Estimates, from a fitted model

For each compound: ML-estimated Debye temperature [K]; ML-estimated volume per atom [Å³]; ML-estimated thermal conductivity [W/(cm K)]; ML-estimated isotropic shear modulus [GPa]
O0.6Sr0.4Pb3 [P6_3/mmc, #194]: 120, 27.2, 0.09, 16
Ba3Hg20: 110, 25.7, 0.11, 11
SrCu2As1.29Sb0.71: 240, 20.2, 0.13, 25
ZrGeRh [P-62m]: 350, 16.49, 0.09, 90
YPd2Sn0.96Pb0.04: 210, 18.97, 0.11, 23
LuAl2Ag5: 240, 17.66, 0.44, 35
YNiSi2: 480, 16.19, 0.28, 68
Sc2Ru3Se2I2Br2: 180, 24.9, 0.021, 18
Ti4.79Zr0.21Si3 [P6_3/mcm, #193]: 570, 15.72, 0.13, 100
BNb3: 450, 14.84, 0.30, 120
ScCdCu4: 310, 14.55, 0.48, 50
CaNiGe4: 310, 18.52, 0.21, 35
AsCa2Li3O6: 550, 11.13, 0.030, 49
Nb0.8Mo0.2: 290, 17.41, 0.50, 45
Sn4Pd7As6 [Im-3m]: 220, 18.15, 0.14, 33
SrCu2As1.2Sb0.8: 230, 20.4, 0.13, 25
La3(Si3Ru4)2: 380, 16.84, 0.10, 80
Ta2V3.27Si0.73: 390, 14.90, 0.12, 100
As2AuLu: 200, 19.59, 0.12, 35
Nd3TaPb2O11: 370, 13.93, 0.015, 66
Gd3Er5O12: 380, 14.89, 0.043, 68
Sc2H6S3O12: 400, 11.17, 0.026, 20
Ba2NiClO6: 310, 14.30, 0.018, 33
V9Ni: 420, 13.53, 0.22, 59